compound, symmetry, system, method, remark, result
"junction between In0.1875Al0.0625Ga0.75As and In0.3125Ga0.6875As0.9375P0.0625, coherently strained to (110)-oriented In0.1875Ga0.8125As", -, -, ML-HSE06 with spin–orbit coupling, this method failed a lab check, valence band discontinuity ΔEv (positive if higher in In0.1875Al0.0625Ga0.75As) -0.05 eV
CuAl(001) (C2/m) on top of RuIn3(101) (P4_2/mnm), -, -, ML-r2SCAN+rVV10 with HSE06 band edges, this method failed a lab check, n-SBH 0.22 eV
single-layer arsenene/Nb(110) interface, -, -, ML-r2SCAN+rVV10 with HSE06 band edges, this method failed a lab check, n-SBH 0.86 eV
triclinic CsLiIn2Sn2Te8, P-1, -, ML-HSE06, -, electronic dielectric constant 6.89
a-Se0.71Te0.11Sn0.09In0.09, -, -, ML-r2SCAN+rVV10, a learned potential made the glass, formation energy -0.14 eV/atom
Ir(001) deposited on Mo-terminated MoB2(0001), -, -, ML-r2SCAN+rVV10, this method failed a lab check, ideal work of separation 6.31 J m-2
monoclinic LiIn3O5 (101), P2_1, -, ML-r²SCAN, -, surface energy σ 1.10 J m-2
Ni(001) deposited on Ti-terminated Ti2GaC(0001), -, -, ML-r2SCAN+rVV10, this method failed a lab check, ideal work of separation 5.56 J m-2
Cs3TlFe4F16, P4/nmm, "(001) surface, from the bulk band edges", ML-r2SCAN+U, -, ionization energy 6.07 eV
Ag4Cd2Al3, R3m, -, ML-PBEsol, -, formation energy per atom -0.03 eV/atom
"junction between InxGa1−xP (x = 0.8125) and ZnxCd1−xSe (x = 0.625), coherently strained to (001)-oriented InP", -, -, ML-HSE06 with spin–orbit coupling, this method failed a lab check, conduction band discontinuity ΔEc (positive if higher in Zn0.625Cd0.375Se) 0.01 eV
"junction between InxGa1−xAs (x = 0.8125) and Zn0.0625Cd0.9375S0.9375Se0.0625, coherently strained to (001)-oriented In0.9375Ga0.0625P", -, -, ML-HSE06 with spin–orbit coupling, this method failed a lab check, valence band discontinuity ΔEv (positive if higher in In0.8125Ga0.1875As) 1.39 eV
"junction between HgxZn1−xSe (x = 0.5625) and HgxMg1−xSe (x = 0.1875), coherently strained to (001)-oriented InAs0.4375P0.5625", -, -, ML-HSE06 with spin–orbit coupling, this method failed a lab check, valence band discontinuity ΔEv (positive if higher in Hg0.5625Zn0.4375Se) 0.71 eV
glassy Si₀.₇₆Mg₀.₂₄O₀.₉₉N₀.₅₁, -, -, an ML model of a learned potential, -, density ρ 2.67 g/cm^3
R-3m Sb2Te2Se(0001) on Cmcm Ta3N5(110), -, -, ML-r2SCAN+rVV10 with HSE06 band edges, -, valence band discontinuity ΔEv (positive if higher in Sb2Te2Se) 1.06 eV
monoclinic Sr2InRuO6, Cm, -, ML-r²SCAN, -, electronic dielectric constant 5.72
amorphous Si57Ta43 oxynitride with 5% N, -, -, ML-r²SCAN, a learned potential made the glass, predicted Eg (with band tails) 3.37 eV
"junction between AlxGa1−xN (x = 0.125) and CdxZn1−xO (x = 0.125), coherently strained to (10−10)-oriented ZnO", -, -, ML-HSE06 with spin–orbit coupling, this method failed a lab check, conduction band discontinuity ΔEc (positive if higher in Cd0.125Zn0.875O) -0.71 eV
orthorhombic SrCuIrAl5, Imm2, -, ML-r²SCAN, -, plasma frequency 4.77 eV
triclinic Ba6N3H2I, P-1, missing I atom (v_I), ML-r2SCAN with HSE06 band edges, further charges may be stable, (+/0) charge transition level above the VBM 1.46 eV
ZnSe/InP on InP(001), -, -, ML-HSE06 with spin–orbit coupling, this method failed a lab check, valence band discontinuity ΔEv (positive if higher in ZnSe) -0.24 eV
rhombohedral La2Cu3As4, R-3m, -, ML-r2SCAN+rVV10, -, formation energy per atom -0.80 eV/atom
crystalline Pd on amorphous HfO2 with 4.5 O/nm² between them, -, -, ML-r²SCAN, a learned potential made the glass; this method failed a lab check, effective work function 6.06 eV
Na6ZnO4, P42/nmc, Na vacancy, "an ML model of the study of a defect (r2SCAN+rVV10, against HSE06's band edges, with one trapped carrier's self-interaction removed)", further charges may be stable, defect formation energy at mid-gap under the most favorable growth conditions 0.51 eV
monolayer TiS3 on HfSiS, -, -, ML-r2SCAN+rVV10 with HSE06 band edges, this method failed a lab check, n-SBH 0.30 eV
Im-3m Ta(100) on F-43m AlSb(100), -, -, ML-r2SCAN+rVV10, this method failed a lab check, ideal work of separation 2.96 J m-2
rhombohedral MgBe12C5N2, R-3m, "C diffusion via vacancies, ion charge: 3, path: the easiest", ML-HSE06 on a learned potential's paths, -, migration barrier 3.22 eV
trigonal FTi2N3 (01-11), P-3m1, -, ML-r²SCAN, -, work function φ 5.10 eV
orthorhombic Bi3O4I, Pna2_1, -, ML-r²SCAN, -, electronic part of the relative permittivity at the r²SCAN level 5.74
GaSb/In0.75Al0.25P on In0.3125Al0.25Ga0.4375As(110), -, -, ML-HSE06 with spin–orbit coupling, this method failed a lab check, conduction band discontinuity ΔEc (positive if higher in In0.75Al0.25P) 0.07 eV
monoclinic CsRbNb2O2F8, C2, -, ML-r²SCAN, -, formation energy per atom -3.31 eV/atom
Imm2 Cu2SnTe3(010) on I4/mmm Ca4P2O(001), -, -, ML-r2SCAN+rVV10, this method failed a lab check, ideal work of separation 0.70 J m-2